Approximate values from a learned model for known or invented materials (not simulated directly):

Calculations on In2Ir2Ca (P4/nmm, tetragonal) with ML-r2SCAN meta-GGA yield a shear modulus of 26.3 GPa. With ML-r2SCAN meta-GGA, we obtain for Al2TiSe4 (P-3m1) a bulk modulus B of 25.7 GPa. Calculations on a neutral S vacancy in In2CdCu2S5 (C2, monoclinic) (sulfur chemical potential at its upper limit) with ML-r2SCAN meta-GGA yield a defect formation energy of 2.20 eV. With ML-r2SCAN+rVV10, we obtain for Bi7Ni2Y7I24 (R3, rhombohedral) (remark: without LO-TO splitting) a highest Γ-point phonon frequency of 220 1/cm. With ML-RPBE, we obtain for the (0001) face of Nb3B2 (P-3m1, trigonal) a ΔE_C (RPBE) of 0.91 eV. Calculations on h-BN monolayer contacted by Cd(0001) with ML-r2SCAN+rVV10 with HSE06 band edges (remark: this method failed a lab check) yield an n-type SBH of 2.42 eV. With ML-HSE06 with spin–orbit coupling, we obtain for the interface of Sn0.125Ge0.875 with Mg0.25Zn0.75Te (substrate: ZnS0.0625Te0.9375(001)) (remark: this method failed a lab check) a CBO (Zn0.75Mg0.25Te − Ge0.875Sn0.125) of 1.36 eV. Calculations on Nb2ZrCrGe2 (I4mm, tetragonal) with ML-r2SCAN meta-GGA yield a shear modulus of 70 GPa. Calculations on RuB2/AlN(000-1) with ML-r2SCAN with HSE06 band edges (remark: this method failed a lab check) yield an n-type SBH of 1.79 eV. With ML-HSE06 with spin–orbit coupling, we obtain for the interface of Cd0.9375Zn0.0625Te with Al0.5625In0.4375Sb (substrate: CdTe(001)) (remark: this method failed a lab check) a CBO (In0.4375Al0.5625Sb − Zn0.0625Cd0.9375Te) of 0.17 eV. With ML-r2SCAN+rVV10, we obtain for α-In2Se3 monolayer (tetrahedral In down) contacted by Pd(100) an ideal work of separation (unrelaxed) of 1.85 J m-2. Calculations on Li4MnTiO6 (C2) with ML-r2SCAN+U yield an effective hole mass of 3.19 m0.